Estimates from a network trained on simulations for real and hypothetical materials.

ML-r2SCAN+rVV10 with HSE06 band edges run on tetragonal titanium diantimonide (112) deposited on tetragonal tin dioxide (101) (remark: this method failed a lab check) finished: n-type barrier height = -0.2 eV